Surrogate-model predictions

Q: What does surrogate r²SCAN+rVV10 give for Cmcm La3TaO7(110) on R-3m RbLaS2(10-14)?
A: The ideal work of separation (W_sep) is 0.69 J m⁻².

Task: estimate the surrogate r²SCAN+rVV10 result for Pb2ZrTiO6 (100) [perovskite (110)] on NaInS2 (10-14).
Answer: ideal work of separation (W_sep) 0.76 J m⁻²

Q: What does surrogate r²SCAN+rVV10 give for Fm-3m Na2Te(110) on I-42d AgInTe2(110)?
A: The ideal work of separation (W_sep) is 0.44 J m⁻².

Q: What does surrogate r²SCAN+rVV10 give for Cr2AlC (0001) on GaSb (110) (remark: this method failed a lab check: work of separation)?
A: The ideal work of separation (W_sep) is 2.82 J m⁻².

Task: estimate the surrogate r²SCAN+rVV10 result for Ti2GaC (0001) on Zr5Al3C (0001).
Answer: ideal work of separation (W_sep) 3.83 J m⁻²

Task: estimate the surrogate r²SCAN+rVV10 result for Al3Sc(111) on Zr-ended SrZrO3(010) (orthorhombic perovskite structure) (remark: this method failed a lab check: a work of adhesion's change between two substrates).
Answer: separation work 1.37 J m⁻²

Q: What does surrogate r²SCAN+rVV10 give for Tc (0001) on K2PdCl4 (100) (remark: this method failed a lab check: work of separation)?
A: The ideal work of separation (W_sep) is 0.8 J m⁻².

Q: What does surrogate r²SCAN+rVV10 give for AlP (110) on ZnGeAs2 (100)?
A: The ideal work of separation (W_sep) is 1.19 J m⁻².

Q: What does surrogate r²SCAN+rVV10 give for Pt2Ge3 (100) on Mg2Ge (110) (remark: this method failed a lab check: work of separation)?
A: The ideal work of separation (W_sep) is 1.91 J m⁻².

Task: estimate the surrogate r²SCAN+rVV10 result for CoPt (101) on Cu3Au (111).
Answer: ideal work of separation (W_sep) 3.64 J m⁻²

Task: estimate the surrogate r²SCAN+rVV10 result for LaSb (100) on TaB (111).
Answer: ideal work of separation (W_sep) 2.12 J m⁻²

Task: estimate the surrogate r²SCAN+rVV10 result for SnO2 (110) on K2PtCl6 (110).
Answer: ideal work of separation (W_sep) 0.42 J m⁻²

Q: What does surrogate r²SCAN+rVV10 give for LaPd3 (100) on WC (10-10)?
A: The ideal work of separation (W_sep) is 3.82 J m⁻².

Q: What does surrogate r²SCAN+rVV10 give for I-4 Ni3P(101) on I-42d AgAlS2(110) (remark: this method failed a lab check: work of separation)?
A: The ideal work of separation (W_sep) is 1.32 J m⁻².

Task: estimate the surrogate r²SCAN+rVV10 result for Cd (0001) bonded to BaO-terminated BaTiO3 (001) (remark: this method failed a lab check: a work of adhesion's change between two substrates).
Answer: separation work 0.49 J m⁻²

Task: estimate the surrogate r²SCAN+rVV10 result for InTe (111) on Dy2O2Te (103) (remark: this method failed a lab check: work of separation).
Answer: ideal work of separation (W_sep) 0.64 J m⁻²

Task: estimate the surrogate r²SCAN+rVV10 result for Sb (0001) on Ba3As2O8 (0001) (remark: this method failed a lab check: work of separation).
Answer: ideal work of separation (W_sep) 0.23 J m⁻²

Task: estimate the surrogate r²SCAN+rVV10 result for YPt3 (110) on β-Co (100).
Answer: ideal work of separation (W_sep) 3.76 J m⁻²

Task: estimate the surrogate r²SCAN+rVV10 result for La (111) bonded to TiB (101) (remark: this method has passed no lab check, and failed one on pairs that react).
Answer: separation work 2.94 J m⁻²

Task: estimate the surrogate r²SCAN+rVV10 result for Ba3V2O8 (01-12) on Na2PtO2 (010).
Answer: ideal work of separation (W_sep) 0.69 J m⁻²

Q: What does surrogate r²SCAN+rVV10 give for Cmcm VB(010) on R-3m MoB2(10-14)?
A: The ideal work of separation (W_sep) is 4.81 J m⁻².

Task: estimate the surrogate r²SCAN+rVV10 result for Fd-3m La2Hf2O7(110) on F-43m TiNiSn(110).
Answer: ideal work of separation (W_sep) 1.19 J m⁻²

Q: What does surrogate r²SCAN+rVV10 give for TiTe2 (0001) on GaF3 (0001) (remark: this method failed a lab check: work of separation)?
A: The ideal work of separation (W_sep) is 0.19 J m⁻².

Task: estimate the surrogate r²SCAN+rVV10 result for Fm-3m YSb(100) on I4/mmm ZrAl3(001).
Answer: ideal work of separation (W_sep) 1.38 J m⁻²

Q: What does surrogate r²SCAN+rVV10 give for PdAs2 (100) on hexagonal NbN (10-12)?
A: The ideal work of separation (W_sep) is 3.27 J m⁻².

Q: What does surrogate r²SCAN+rVV10 give for Pd (100) on V3Sb (100)?
A: The ideal work of separation (W_sep) is 4.41 J m⁻².

Q: What does surrogate r²SCAN+rVV10 give for Fm-3m TbTe(100) on Fd-3m LiGa(100)?
A: The ideal work of separation (W_sep) is 1.1 J m⁻².

Q: What does surrogate r²SCAN+rVV10 give for Co3O4 (100) on SrBi2Ta2O9 (100)?
A: The ideal work of separation (W_sep) is 2.23 J m⁻².

Q: What does surrogate r²SCAN+rVV10 give for InSb (110) on Ba2ZnAs2 (010)?
A: The ideal work of separation (W_sep) is 0.48 J m⁻².

Q: What does surrogate r²SCAN+rVV10 give for P63/mmc Ru(10-10) on Pm-3m Ti3AlC(100)?
A: The ideal work of separation (W_sep) is 4.99 J m⁻².

Task: estimate the surrogate r²SCAN+rVV10 result for P-4m2 AlInP2(112) [zincblende (110)] on F-43m ScPtSb(110).
Answer: ideal work of separation (W_sep) 1.35 J m⁻²

Task: estimate the surrogate r²SCAN+rVV10 result for Er (0001) on La2O2Se (0001) (remark: this method failed a lab check: work of separation).
Answer: ideal work of separation (W_sep) 1.67 J m⁻²